Machine-learning estimates, not calculations

## garnet Y3Al5O12, migration of the gallium interstitial, +1 charge state
surrogate HSE06 results
migration barrier: 0.6 eV

## diamond-cubic Ge, migration of the bromine interstitial, -1 charge state
ML-predicted HSE06 results
migration barrier: 1.23 eV